Estimates, from a fitted model

Columns: ML-estimated average atomic volume [Å^3]; ML-estimated bulk modulus [GPa]
SrSn2N2O2 (#161) 14.04, 130
Fm-3m Li2NaFeF6 11.22, 52
H3Pd 7.20, 70
V2Fe2BaO8F2 13.56, 70
Tl2RbBiBr6 35.6, 14
AgBi2Te3Cl 30.1, 36
Li4OsO4 9.74, 70
P4S5O 23.0, 12
GdSiRu1.84Fe0.16C 15.00, 170
Ho3ReO8 12.37, 160
Nd2CO3F3 12.89, 100
Ba2BSn14N21 13.98, 140
BaSr4Hg2N4 23.0, 52
Cs2YPd4O10F 15.25, 79
C6H3AuSe2 14.93, 13
In0.9Ni0.1IrO4 11.46, 220